Surrogate-model predictions

Q: What does ML-HSE06 give for Cu on Hf's site next to Cu on Hf's site in monoclinic HfO2 (P21/c) (remark: shallow levels aren't counted)?
A: The transition level (-4/-5) above Ev is 3.85 eV.